Predictions of a model fitted to DFT for real and hypothetical materials (not simulated directly)

[ML-DFT-r2SCAN] Sr3ZrScIn3Se3 (I4mm, tetragonal): minimum unscreened plasma energy over polarizations = 0.9 eV
[ML-DFT-r2SCAN] Lu3GaSe2 (I4/mmm, tetragonal): minimum unscreened plasma energy over polarizations = 2.6 eV
[ML-DFT-r2SCAN] Ca2Rh2GeSb (P4mm): minimum unscreened plasma energy over polarizations = 2.8 eV
[ML-DFT-r2SCAN] Hf3FeZn2 (P4/mmm, tetragonal): minimum unscreened plasma energy over polarizations = 2.1 eV
[ML-DFT-r2SCAN] Si4Mn5Ni (P4/mmm, tetragonal): minimum unscreened plasma energy over polarizations = 1.9 eV
[ML-r2SCAN+rVV10] PdSeI (P42/mmc): minimum unscreened plasma energy over polarizations = 1.1 eV
[ML-DFT-r2SCAN] Fe4Si3 (P6/mmm, hexagonal): minimum unscreened plasma energy over polarizations = 2.2 eV
[ML-DFT-r2SCAN] Fe3Co6Cu6Sn17 (C2/c, monoclinic): minimum unscreened plasma energy over polarizations = 1.8 eV